Rough figures, taken from calculations and perturbed at random

Formula & Symmetry & System & Method & Remark & Result \\
\hline
quartz (SiO$_{2}$) & P3$_{2}$21 & P–vacancy defect pair ($\mathrm{P_{Si}}$–$\mathrm{V_{O}}$) & approximate hybrid DFT (HSE06) & the host may rearrange around P_Si–v_O(+2) & binding energy (positive if they attract) (P_Si(+1) + v_O(+1) → P_Si–v_O(+2)) -0.35 eV \\
Si & - & Sn–Fe defect pair ($\mathrm{Sn_{Si}}$–$\mathrm{Fe_{i}}$) & approximate hybrid DFT (HSE06) & - & binding energy (positive if they attract) (Fermi level at mid-gap) -0.12 eV \\